Predictions of a model fitted to DFT for real and hypothetical materials (not simulated directly).

According to ML-r²SCANh, Ag16ScGa7Al8Te32 in I-4, tetragonal has a predicted electronic band gap of 1.9 eV. At the ML-r²SCAN+rVV10 level, Re(0001) on NaTaO3(001) (orthorhombic perovskite structure) (remark: this method failed a lab check) shows an ideal work of separation (W_sep) of 1.4 J m⁻². According to ML-HSE06 + SOC, the interface of Zn0.8125Cd0.1875S0.25Se0.75 with MgS1−xSex (x = 0.4375) grown on GaAs(110) (remark: this method failed a lab check) has a conduction band offset (MgS0.5625Se0.4375 relative to Zn0.8125Cd0.1875S0.25Se0.75) of 0.7 eV. At the ML-r²SCAN+rVV10 with HSE06 band edges level, a Mo3Si(110) contact to hexagonal GaN(11-20) (remark: this method failed a lab check) shows a barrier height Φ_Bn of 1.1 eV. At the ML-r²SCAN+rVV10 with HSE06 band edges level, CuPd(110) on C(110) (diamond structure) shows a barrier height Φ_Bn of 4.1 eV. According to ML-r²SCAN, (Tl,Y)O_x-inserted amorphous SiO2/HfO2 (inserted cations: 75% Tl, 25% Y) (remark: a learned potential made the glass; this method failed a lab check; the HfO2 is largely crystalline) has a V_t shift of -1.02 V. At the ML-r²SCAN with HSE06's shift level, amorphous Sr57Si32Ti11 oxide (remark: a learned potential made the glass; this method failed a lab check) shows a predicted Tauc bandgap E_g of 4.9 eV. According to ML-r²SCAN+rVV10 with HSE06 band edges, a Nb3Te(100) contact to CdBr2(0001) [4H polytype] (remark: this method failed a lab check) has a barrier height Φ_Bn of 0.2 eV. At the ML-r²SCAN level, La5Tl3FePd5Au2 in I4/mmm, tetragonal shows a B_0 of 76 GPa. At the ML-r²SCAN level, the (31-2) surface of MgZr4Te5 in C2/m shows a surface energy of 0.5 J m⁻². According to ML-r²SCAN, the (100) face of barium scandium telluride BaSc2Te4 in Pnma, orthorhombic has a valence band maximum below the vacuum level of 4.2 eV. According to ML-r²SCAN+rVV10, Cu4SnTe4 in P1 has a formation energy of -0.1 eV per atom. According to ML-r²SCAN, Sr2NiIrGa4 intermetallic in Amm2, orthorhombic has a shear modulus of 32 GPa. According to ML-r²SCAN, a-(SiO2)0.678(P2O5)0.13(ZrO2)0.192 (remark: a learned potential made the glass) has a static relative permittivity of 5.4. According to ML-r²SCAN+rVV10 with HSE06 band edges, the NaScO2(10-14)/Sr3P2O8(0001) heterojunction has a valence band offset (NaScO2 relative to Sr3P2O8) of 1.0 eV. At the ML-r²SCAN+rVV10 level, a-(SiO2)0.74(SrO)0.26 (remark: a learned potential made the glass) shows an energy of formation from the elements of -3.1 eV per atom.